Properties predicted by machine learning for materials that may not exist (not calculations)

| Crystal | Space group | Functional | Predicted band-gap energy [eV] |
|---|---|---|---|
| BaCuTaTe4 | I222 | ML-G0W0 with spin-orbit coupling | 1.44 |
| Mo5Tl6 | No. 193 | ML-HSE | 0.00 |
| BiSnTe | No. 164 | ML-HSE | 0.00 |
| InGaTeSe2 | P-3m1 | ML-HSE06+D3 | 1.07 |
| ordered Cs1.5Na0.5OsO4 | No. 65 | ML-HSE | 2.23 |
| Au2Rb3S6U | No. 12 | ML-HSE | 1.83 |
| ordered K1.5Rb0.5Se | No. 72 | ML-HSE | 2.77 |
| H5PRa4 | No. 12 | ML-HSEsol | 1.77 |